Neural-network predictions (not first-principles results)

Compound & Space group & Case & Functional & Remark & Result \\
\hline
fcc Al(100)/tetragonal MgF$_2$(100), lattice match 3 & - & - & ML-r2SCAN+rVV10 with HSE06 band edges & this method failed a lab check & Φ$_{Bn}$ 2.26 eV \\
triclinic silver molybdenum oxide Ag$_6$Mo$_{10}$O$_{33}$ & P$\bar{1}$ & interstitial H atom (H$_{\mathrm{i}}$) & ML-hybrid DFT (HSE06) & further charges may be stable & trap level E$_t$ − E$_v$ (1+/0) 2.10 eV \\
orthorhombic rubidium thallium titanium oxide RbTlTiO$_3$ & Cmcm & - & ML-DFT (r2SCAN) & - & m$_h$* 1.57 m_0 \\
a-Ti$_{0.56}$Si$_{0.44}$O$_x$N$_y$ (N/(N+O) = 0.3) & - & - & ML-r2SCAN+rVV10 & a learned potential made the glass & density (d) 3.38 g/cc \\
CsKNa2Li12Ge4O16 & I4/m & - & ML-DFT (r2SCAN) & - & average electron effective mass 0.52 m_0 \\
tetragonal intermetallic MgHfNi$_2$ & P4/mmm & - & ML-PBEsol with spin–orbit coupling & - & electron-phonon resistivity at 300 K 16.7 μΩ-cm \\
orthorhombic GdO$_7$SbScY & Imma & - & ML-DFT (r2SCAN) & without LO-TO splitting & ω$_{max}$(Γ) 778 cm-1 \\
cubic ScPdSb(110) on top of tetragonal MnF$_2$(100), lattice match 2 & - & - & ML-r2SCAN+rVV10 with HSE06 band edges & - & valence band step from MnF$_2$ to ScPdSb 3.08 eV \\
largely disordered Al$_3$Mg/a-Al$_2$O$_3$ gate stack & - & - & ML-DFT (r2SCAN) & a learned potential made the glass & work per unit area to separate the interface without relaxation 1.89 J m-2 \\
a-As$_{20}$Ga$_{21}$Te$_{59}$ & - & - & an ML model of a learned potential & - & mass per unit volume 5.24 g/cc \\
ErNiIn & P-62m & - & ML-DFT (r2SCAN) & - & plasma frequency 3.85 eV \\
a-As$_6$Ge$_{21}$S$_{52}$Sb$_7$Ta$_{14}$ & - & - & ML-r2SCAN+D3 & a learned potential made the glass & ΔE$_f$ -0.44 eV/atom \\